Machine-learning estimates, not calculations

{"formula": "Pt2Ge(11-21) on α-W(110)", "xc": "surrogate r2SCAN+rVV10", "separation work [J/m2]": 4.4}
{"formula": "I4/mcm Mo2B(101) on P4/mmm FePt(001)", "xc": "surrogate r2SCAN+rVV10", "separation work [J/m2]": 5.1}
{"formula": "Fd-3m MgCu2(111) on R-3c RhF3(0001)", "xc": "surrogate r2SCAN+rVV10", "remark": "this method failed a lab check: work of separation", "separation work [J/m2]": 4.7}
{"formula": "Ti(0001) on TiB2(0001)", "xc": "surrogate r2SCAN+rVV10", "separation work [J/m2]": 8.6}
{"formula": "B(11-20) on SrCO3(101)", "xc": "surrogate r2SCAN+rVV10", "separation work [J/m2]": 0.8}
{"formula": "BaNbO3(111) on α-W(111)", "xc": "surrogate r2SCAN+rVV10", "separation work [J/m2]": 2.9}
{"formula": "K(110) on MgAu(100)", "xc": "surrogate r2SCAN+rVV10", "separation work [J/m2]": 1.2}
{"formula": "Cu(111) on HfS3(001)", "xc": "surrogate r2SCAN+rVV10", "remark": "this method failed a lab check: work of separation", "separation work [J/m2]": 1.1}
{"formula": "Pm-3m YbIn(111) on Fm-3m KCl(100)", "xc": "surrogate r2SCAN+rVV10", "remark": "this method failed a lab check: work of separation", "separation work [J/m2]": 0.4}
{"formula": "BaSnO3(110) on Ag2SeO4(011)", "xc": "surrogate r2SCAN+rVV10", "separation work [J/m2]": 1.5}
{"formula": "cubic TaN(100) on TmIn3(100)", "xc": "surrogate r2SCAN+rVV10", "separation work [J/m2]": 2.3}
{"formula": "Pt2B(0001) on HfS2(0001)", "xc": "surrogate r2SCAN+rVV10", "remark": "this method failed a lab check: work of separation", "separation work [J/m2]": 1.2}
{"formula": "K3As(0001) on ZrSe2(0001)", "xc": "surrogate r2SCAN+rVV10", "separation work [J/m2]": 0.6}
{"formula": "Zr3O(11-23) on tetragonal YSi2(103)", "xc": "surrogate r2SCAN+rVV10", "separation work [J/m2]": 3.1}
{"formula": "NiS(10-11) on Mo2N(001)", "xc": "surrogate r2SCAN+rVV10", "separation work [J/m2]": 2.3}
{"formula": "Ga(001) on ZrPtGe(001)", "xc": "surrogate r2SCAN+rVV10", "separation work [J/m2]": 2.6}